Ba3YAg4 (P4/mmm) / ML-r²SCAN / plasma frequency ω_p 3.94 eV
LaB12 (Fm-3m) / ML-r²SCAN / plasma frequency ω_p 4.93 eV
YLa2Ir (R-3m) / ML-r²SCAN / plasma frequency ω_p 2.79 eV
Zr3V4NiAsPd2 (P4_2/mmc) / ML-r²SCAN / plasma frequency ω_p 1.91 eV
CaPdSi2 (Pnma) / ML-r²SCAN / plasma frequency ω_p 2.98 eV
ScPd6Al5 (Cmmm) / ML-r²SCAN / plasma frequency ω_p 5.57 eV
CaZnSi2Ge2Pd14 (Fmm2) / ML-r²SCAN / plasma frequency ω_p 3.35 eV
AgB4Pd8Au3 (P4_2/mcm) / ML-r²SCAN / plasma frequency ω_p 4.54 eV
Rb4IrO6 (P-3) / ML-r²SCAN / plasma frequency ω_p 0.41 eV
BaSr2Zn5Ga (Immm) / ML-r²SCAN / plasma frequency ω_p 3.35 eV
Ag2Zn6Ga3 (Imm2) / ML-r²SCAN / plasma frequency ω_p 6.45 eV
Ca2Pd3Sn4 (Fmmm) / ML-r²SCAN / plasma frequency ω_p 4.09 eV
Pt2AgGa (P4/mmm) / ML-r²SCAN / plasma frequency ω_p 6.09 eV
Fe6CoPt (R-3m) / ML-r²SCAN / plasma frequency ω_p 5.70 eV
Zr2Mn2CoIrSi2 (P-4m2) / ML-r²SCAN / plasma frequency ω_p 1.30 eV
La5Rh2C5 (P4/ncc) / ML-r²SCAN / plasma frequency ω_p 1.88 eV